Estimated by a model fitted to DFT

rutile germanium dioxide, chromium–vacancy defect pair (Crᵢ–V_Ge) by ML-predicted HSE => complex binding energy (positive = bound) for Fermi level at the conduction band minimum 3.93 eV
α-quartz silica, lithium–potassium defect pair (Li_Si–K_Si) by surrogate HSE => complex binding energy (positive = bound) for Fermi level in the middle of the gap 2.32 eV
InGaZnO4 (P2/m), Mg on Zn's site next to interstitial O, an ordered alloy by ML-estimated HSE => complex binding energy (positive = bound) for Mg_Zn[0] + Oᵢ[+1] + h⁺ -> (Mg_Zn–Oᵢ)[+2] 0.29 eV
rutile tin dioxide (P4₂/mnm, no. 136), fluorine–calcium defect pair (F_O–Ca_Sn) by ML-estimated HSE => complex binding energy (positive = bound) for Fermi level in the middle of the gap 1.49 eV
α-Al2O3 (R-3c), Ge on Al's site next to Mn on Al's site by surrogate HSE => complex binding energy (positive = bound) for neutral pair from neutral constituents 3.11 eV
CuAu-type In₀.₅Ga₀.₅As, tellurium–boron defect pair (Te_As–B_Ga), compositionally ordered alloy by surrogate HSE => complex binding energy (positive = bound) for B_Ga[0] + Te_As[+1] -> (B_Ga–Te_As)[+1] 0 eV
monoclinic hafnium oxide, oxygen–aluminum defect pair (O_Hf–Al_Hf) by estimated HSE => complex binding energy (positive = bound) for Fermi level at the host's own trapped hole's level 0.67 eV
monoclinic zirconia, tungsten–barium defect pair (W_Zr–Ba_Zr) by ML-HSE => complex binding energy (positive = bound) for Ba_Zr[−2] + W_Zr[+2] -> (Ba_Zr–W_Zr)[0] 1.21 eV
c-silicon, silicon–strontium defect pair (Siᵢ–Sr_Si) by ML-HSE => complex binding energy (positive = bound) for neutral pair from neutral constituents 2.7 eV
zinc blende ZnSe (F4̄3m, no. 216), chlorine–beryllium defect pair (Clᵢ–Be_Zn) by ML-estimated HSE => complex binding energy (positive = bound) for Be_Zn[0] + Clᵢ[−1] -> (Be_Zn–Clᵢ)[−1] 0.27 eV
cubic scandium oxide (Ia3̄, no. 206), zinc–zinc defect pair (Zn_Sc–Zn_Sc) by surrogate HSE => complex binding energy (positive = bound) for Fermi level at the conduction band minimum -0.42 eV
2H-tungsten diselenide (P6₃/mmc, no. 194), titanium–tantalum defect pair (Ti_W–Ta_W) by ML-predicted HSE => complex binding energy (positive = bound) for Ta_W[−1] + Ti_W[−1] -> (Ta_W–Ti_W)[−2] -0.51 eV
4H-SiC (P63mc), As on C's site next to F on C's site by surrogate HSE => complex binding energy (positive = bound) for Fermi level at the valence band maximum -1.06 eV
β-gallium oxide, lithium–zirconium defect pair (Liᵢ–Zr_Ga) by surrogate HSE => complex binding energy (positive = bound) for neutral pair from neutral constituents -0.39 eV
rhombohedral perovskite lanthanum aluminate, titanium–sulfur defect pair (Ti_Al–S_O) by estimated HSE => complex binding energy (positive = bound) for S_O[+4] + Ti_Al[+1] -> (S_O–Ti_Al)[+5] -0.42 eV
anatase titanium dioxide (I4₁/amd, no. 141), phosphorus–niobium defect pair (P_Ti–Nb_Ti) by estimated HSE => complex binding energy (positive = bound) for Nb_Ti[+1] + P_Ti[+1] -> (Nb_Ti–P_Ti)[+2] 0.06 eV
ceria (CeO₂) (Fm3̄m, no. 225), zirconium–lithium defect pair (Zr_Ce–Li_Ce) by estimated HSE => complex binding energy (positive = bound) for Li_Ce[0] + Zr_Ce[0] -> (Li_Ce–Zr_Ce)[0] 0.53 eV
wurtzite zinc oxide, nickel–yttrium defect pair (Niᵢ–Y_Zn) by estimated HSE => complex binding energy (positive = bound) for Y_Zn[+1] + Niᵢ[0] -> (Y_Zn–Niᵢ)[+1] 0.11 eV
wurtzite aluminum nitride, zirconium–iron defect pair (Zr_Al–Fe_Al) by estimated HSE => complex binding energy (positive = bound) for Fermi level at the valence band maximum -0.32 eV
zinc blende Si₀.₅Ge₀.₅ (F4̄3m, no. 216), vacancy–tin defect pair (V_Ge–Sn_Ge), compositionally ordered alloy by surrogate HSE => complex binding energy (positive = bound) for Fermi level at the conduction band minimum 0.47 eV
bixbyite In2O3 (Ia-3), Ca on In's site next to interstitial F by ML-estimated HSE => complex binding energy (positive = bound) for neutral pair from neutral constituents 0.84 eV
sinoite (disilicon dinitride oxide), hydrogen–vacancy defect pair (Hᵢ–V_O) by ML-predicted HSE => complex binding energy (positive = bound) for neutral pair from neutral constituents 1.76 eV
hexagonal gallium nitride, beryllium–hafnium defect pair (Beᵢ–Hf_Ga) by surrogate HSE => complex binding energy (positive = bound) for neutral pair from neutral constituents -0.18 eV
ZB gallium arsenide, phosphorus–germanium defect pair (P_Ga–Ge_Ga) by ML-estimated HSE => complex binding energy (positive = bound) for neutral pair from neutral constituents 0.13 eV
hafnon (hafnium silicate), potassium–aluminum defect pair (Kᵢ–Al_Hf) by ML-estimated HSE => complex binding energy (positive = bound) for Al_Hf[−1] + Kᵢ[+1] -> (Al_Hf–Kᵢ)[0] 1.08 eV